Estimates for ideal, clean interfaces

surrogate r2SCAN+rVV10 run on WN(0001)/InGaO3(0001) stack (remark: this method failed a lab check: work of separation) finished: work of separation = 3.15 J/m²
surrogate r2SCAN+rVV10 run on ZrH2(101)/La2Pd2O5(100) stack (remark: this method failed a lab check: work of separation) finished: work of separation = 1.39 J/m²
surrogate r2SCAN+rVV10 run on I4/mcm Ir3Si(001) on Pm-3m TlBr(100) (remark: this method failed a lab check: work of separation) finished: work of separation = 0.65 J/m²
surrogate r2SCAN+rVV10 run on Pt(100)/NaHF2(01-12) stack (remark: this method failed a lab check: work of separation) finished: work of separation = 0.43 J/m²